Surrogate-model predictions

| Compound | Symmetry | Case | Theory | Remark | Result |
|---|---|---|---|---|---|
| zinc-blende GaAs | - | complex of the Si-on-Ga substitution and Y at a site normally held by Ga at nearest-neighbour separation | ML-HSE06 | - | binding energy (attraction positive) for Si_Ga(+1) + Y_Ga(0) → Si_Ga–Y_Ga(+1) 0.08 eV |
| 3C-SiC | - | Pt on Si's site next to Ti on C's site | ML-predicted HSE06 | - | binding energy (positive if they attract) (Pt_Si(0) + Ti_C(0) → Pt_Si–Ti_C(0)) 1.59 eV |
| θ-Al2O3 | - | Si_Al-Ta_Al pair | estimated HSE06 | - | fixed-charge binding energy for Si_Al(+1) + Ta_Al(+1) → Si_Al–Ta_Al(+2) -0.34 eV |
| α-quartz SiO2 | P3221 | Cu on Si's site next to Na on Si's site | estimated HSE06 | shallow levels aren't counted | (-5/-6) level measured from the valence band maximum 5.98 eV |
| tungstenite (WS2) | P63/mmc | complex of an Al atom occupying a W site and Be in place of one W atom | ML-estimated HSE06 | - | association energy for Al_W(-1) + Be_W(0) → Al_W–Be_W(-1) 0.69 eV |
| crystalline InGaZnO4, with Ga and Zn ordered in rows | - | interstitial O atom and Se occupying one O site on neighbouring sites | ML-estimated HSE06 | shallow levels aren't counted | transition level above valence band (0/-2) 2.69 eV |
| monoclinic HfO2 | - | single Se atom replacing O and the Sr-on-Hf substitution side by side | ML-HSE06 | - | association energy for Se_O(+4) + Sr_Hf(0) → Se_O–Sr_Hf(+4) 3.29 eV |
| silicon | - | Li_i interstitial beside a Se_Si substitution | ML-predicted HSE06 | - | binding energy (positive if they attract) (between neutral defects) 0.54 eV |
| hexagonal La2O3 | - | C in place of one O atom paired with a K atom at an interstitial site | surrogate HSE06 | shallow levels aren't counted | +1/0 charge-state transition energy above the VBM 3 eV |
| cubic BN | - | O_i defect with the Cr interstitial as its nearest neighbour | estimated HSE06 | - | binding energy (positive if they attract) (Cr_i(+1) + O_i(0) → Cr_i–O_i(+1)) 1.24 eV |
| wurtzite BeO | - | Mo interstitial with charge 0 | surrogate r2SCAN | - | migration barrier 1.74 eV |
| β-Ga2O3 | - | C on Ga's site next to F on O's site | ML-predicted HSE06 | - | defect-pair binding energy for C_Ga(+1) + F_O(+1) + 2 e⁻ → C_Ga–F_O(0) 0.89 eV |
| zinc-blende GaSb | - | Li_Ga–V_Ga pair, q = +1 | surrogate HSE06 | - | migration enthalpy 1.3 eV |
| beta-Si3N4 | - | Na-on-Si substitution directly beside substitutional P on the Si site | ML-estimated HSE06 | - | energy released by the reaction Na_Si(-3) + P_Si(-1) → Na_Si–P_Si(-4) -0.45 eV |
| wurtzite GaN | - | Y on the Ga site beside substitutional Cd on the Ga sublattice | ML-HSE06 | shallow levels aren't counted | depth of the 0/-1 level below the CBM 2.7 eV |
| rutile TiO2 | - | Bi on interstitial sites in charge state +5 | surrogate HSE06 | - | activation energy for migration 1.83 eV |
| wurtzite aluminium nitride | P6_3mc, #186 | pair made of a vanadium interstitial and a manganese-on-aluminum substitution | surrogate DFT-HSE06 | shallow levels aren't counted | (0/-1) charge transition level below the CBM 0.91 eV |
| HfZrO4 | Pc | interstitial Li next to interstitial O, an ordered alloy | ML-predicted HSE06 | - | Fermi-level-dependent binding energy at the conduction band's bottom 0.4 eV |
| monoclinic ZrO2 | - | nearest-neighbour pair of the Mo_Zr substitutional defect and a single O atom replacing Zr | ML-estimated HSE06 | - | complex binding energy with E_F at the conduction band's bottom 0.31 eV |
| zinc-blende GaP | F-43m | nearest-neighbor pair of substitutional Sn on the Ga sublattice and substitutional B on the Ga sublattice | surrogate HSE06 | - | Fermi-level-dependent binding energy at mid-gap 0.06 eV |
| ZnTe | F-43m | nearest-neighbor pair of a Be interstitial and substitutional Sn on the Zn sublattice | surrogate HSE06 | - | binding energy with pair and constituents neutral 0.39 eV |
| rutile SnO2 | - | Nb on Sn's site next to S on O's site | surrogate HSE06 | shallow levels aren't counted | position of the +7/+5 level above the VBM 0.47 eV |
| rock-salt MgO | - | Ti_i in charge state +3 | surrogate HSE06 | - | migration enthalpy 1.82 eV |
| quartz-type GeO2 | - | F substituting for O paired with Mg substituting for Ge | estimated HSE06 | shallow levels aren't counted | 0/-1 charge-state transition energy above the VBM 2.17 eV |
| rhombohedral LaAlO3 | R-3c | C-on-O substitution and Si at a site normally held by Al side by side | surrogate HSE06 | shallow levels aren't counted | location of ε(0/-1) above the valence band edge 3.26 eV |
| diamond | - | indium replacing a carbon atom beside a boron atom occupying a carbon site | estimated HSE06 | - | binding energy (positive if they attract) (B_C(-1) + In_C(+1) + h⁺ → B_C–In_C(+1)) 3.11 eV |
| tetragonal SrTiO3 | - | N_O substitutional defect and a single Be interstitial side by side | ML-estimated HSE06 | - | binding energy (Fermi level at the host's own trapped hole's level) -0.71 eV |
| bulk 2H-MoS2 | - | nearest-neighbor pair of Se in place of one S atom and a P atom occupying a Mo site | ML-HSE06 | - | binding energy (positive if they attract) (P_Mo(0) + Se_S(0) → P_Mo–Se_S(0)) 0.01 eV |
| zincite (ZnO) | - | Fe_i defect immediately neighbouring the O monovacancy | ML-predicted HSE06 | shallow levels aren't counted | +2/+1 charge-state transition energy above the VBM 1.54 eV |
| zinc-blende AlAs | - | single Ca atom replacing Al and Ga occupying one As site side by side | ML-estimated HSE06 | - | complex binding energy with E_F at mid-gap 0.12 eV |
| zinc-blende SiGe | F-43m | As on Si's site next to Sc on Si's site, an ordered alloy | ML-estimated HSE06 | - | binding energy in the neutral charge state 1.41 eV |